{"compound": "CoGa3 on SiGe(110)", "method": "ML-r2SCAN with HSE06 band edges", "remark": "this method failed a lab check", "electron barrier [eV]": 0.72}
{"compound": "Sc₃CoC₄ on Si(001), with Er segregation", "method": "ML-r2SCAN with HSE06 band edges", "remark": "this method failed a lab check; 4f levels left out", "electron barrier [eV]": 0.17}
{"compound": "AuGa₂ on ZnO(0001)", "method": "ML-r2SCAN with HSE06 band edges", "remark": "this method failed a lab check", "electron barrier [eV]": -0.24}
{"compound": "TaRh₃ on O-terminated diamond(111)", "method": "ML-r2SCAN with HSE06 band edges", "remark": "this method failed a lab check", "electron barrier [eV]": 3.65}
{"compound": "Nb₃Te on H-terminated diamond(001)", "method": "ML-r2SCAN with HSE06 band edges", "remark": "this method failed a lab check", "electron barrier [eV]": 4.91}
{"compound": "HfOs on ZnO(0001)", "method": "ML-r2SCAN with HSE06 band edges", "remark": "this method failed a lab check", "electron barrier [eV]": -0.70}
{"compound": "HfRu on Ga₂AsSb(001)", "method": "ML-r2SCAN with HSE06 band edges", "remark": "this method failed a lab check", "electron barrier [eV]": 0.07}
{"compound": "HfMo₂ on Ge(110)", "method": "ML-r2SCAN with HSE06 band edges", "remark": "this method failed a lab check", "electron barrier [eV]": 0.49}